# Approximate values from a learned model (not first-principles results)

Calculations on amorphous Al52In42Ga6 oxide with ML-r2SCAN+rVV10 (remark: a learned potential made the glass) yield a Young's modulus E of 125 GPa.